A fitted model's guesses for known or invented materials (not first-principles results).

ML-DFT-r2SCAN gives tetragonal CuLa₂Ni₄P₃ (P4̄m2) (remark: without LO-TO splitting) a highest phonon wavenumber at q = 0 (without LO–TO splitting) of 334 1/cm. ML-DFT-HSE06 gives Pd(Ni) in orthorhombic Ni₂O₄Pd (Pbam) (remark: further charges may be stable) a (1+/0) thermodynamic transition level above the valence band edge of 1.03 eV. ML-DFT-r2SCAN gives monoclinic Ag₈CuIn₂ (C2/m) a modulus of rigidity of 25.2 GPa. ML-r2SCAN+rVV10 with HSE06 band edges gives V(Y) in triclinic Br₂LaO₆Ti₂Y (P1̄) (growth conditions most conducive to defect formation) (remark: further charges may be stable) a defect formation energy with EF halfway between the VBM and CBM of 2.98 eV. ML-DFT-r2SCAN predicts that a crystalline HfC gate on a-HfSiO₄ (remark: a learned potential made the glass; this method failed a lab check) has an effective gate work function φm,eff of 4.71 eV. ML-r2SCAN+rVV10 with HSE06 band edges gives Sc₄C₃(100) on a ZnGa₂O₄(110) substrate a valence band discontinuity ΔEv (positive if higher in Sc₄C₃) of 3.97 eV. ML-DFT-r2SCAN gives the (101̄0) surface of hexagonal Al₂₅Tm₄ (P6/mmm) a r²SCAN adsorption energy of H of -0.40 eV. ML-DFT-r2SCAN predicts that tetragonal IrOsTi₃ (P4mm) has an E_f of -0.77 eV/atom. ML-r2SCAN+rVV10 with HSE06 band edges gives a NiSi₂(110) contact to monolayer MoS₂ (remark: this method failed a lab check) a Schottky barrier to the conduction band of 0.73 eV. ML-DFT-r2SCAN predicts that trigonal Bi₂CeLi₃ (P3̄m1) (temperature: 300 K) has a lattice contribution to thermal conductivity in the isotopically pure limit of 4.2 W/(m K). ML-DFT-r2SCAN predicts that hexagonal Sb₂SnTi₆ (P6̄2m) has a K0 of 113 GPa. ML-r2SCAN+rVV10 predicts that R-3m LaCuO2(01-12) on Pnma SrIn2O4(001), fit 3 (remark: this method failed a lab check) has an interfacial work of separation of 1.20 J m-2. ML-DFT-r2SCAN predicts that CaSnAs2 (C2) has an E_f of -0.64 eV/atom. ML-DFT-r2SCAN predicts that tetragonal As₁₇Cr₆Mn₁₄Te₃ (P4/mmm) has an E_f of -0.39 eV/atom. ML-r2SCAN+rVV10 predicts that amorphous Lu52Cu48 oxide (remark: a learned potential made the glass) has a density (d) of 8.08 g/cc. ML-r2SCAN+rVV10 predicts that amorphous Bi/Ti-doped Al₂O₃ (6 cation % Bi and 5 cation % Ti) (remark: a learned potential made the glass) has an E of 151 GPa. ML-HSE06 with spin-orbit coupling where it matters, over all directions gives monoclinic Ba₄Bi₂Np₂S₁₂Te₃U₂ (P2₁/c) (carriers: electrons) an average electron effective mass of 2.9 mₑ. ML-DFT-r2SCAN gives H in Ni at 400 K a ΔG_seg (bulk → GB) of -0.32 eV. ML-r2SCAN+rVV10 gives an Au(111) contact to monolayer PtTe₂ an unrelaxed work of separation W_sep of 0.94 J m-2. ML-r2SCAN with HSE06 band edges gives WN on SiGe(110) (remark: this method failed a lab check) a Schottky barrier to the conduction band of 0.55 eV. ML-DFT-r2SCAN predicts that the (213̄0) surface of rhombohedral Ag₂HfI₆ (R3̄) has an IP of 6.18 eV. ML-DFT-r2SCAN predicts that the (001) surface of monoclinic O₈Sc₄Ti (C2/m) has a γ_surf of 0.98 J m-2. ML-r2SCAN+U gives monoclinic Be₂MgMn₁₂O₂₄ (C2) an average electron effective mass of 2.8 mₑ. ML-DFT-r2SCAN gives Ta3InGaMo3N2 (P-1) a modulus of rigidity of 94 GPa. ML-r2SCAN, without spin-orbit coupling, over all directions predicts that monoclinic Ca₃Cr₂NaO₉ (Cm) has an average electron effective mass of 13.0 mₑ. ML-DFT-r2SCAN predicts that triclinic C₁₄H₈N₂O₈ (P1̄) has a static dielectric constant κ of 4.64. ML-r2SCAN+rVV10 gives triclinic Pd₃S₂Sb₂Se₆ (P1̄) (remark: without LO-TO splitting) a highest phonon wavenumber at q = 0 (without LO–TO splitting) of 354 1/cm. ML-DFT-r2SCAN gives tetragonal GaMn₂Si (P4/mmm) an electron-phonon resistivity at 300 K of 20.6 μΩ-cm. ML-HSE06 on a learned potential's paths predicts that O vacancy (V(O)) diffusion in monoclinic Cu₂O₅Ti (C2/c) (ion charge: -2, path: the easiest) has a migration barrier of 0.84 eV. ML-DFT-r2SCAN gives amorphous germanium-antimony-tellurium-selenium (32 at.% Ge, 19 at.% Sb, 40 at.% Te and 9 at.% Se) (remark: a learned potential made the glass) a static k value of 36.1. ML-DFT-r2SCAN predicts that hexagonal Cu₇O₂₂Ru₂ (P6/mmm) has a K0 of 129 GPa. ML-r2SCAN+rVV10 with HSE06 band edges predicts that Tm(Cd) in monoclinic CdMg₂Se₃ (Cc) (remark: further charges may be stable; 4f levels left out) has a (1+/0) thermodynamic transition level above the valence band edge of 2.85 eV.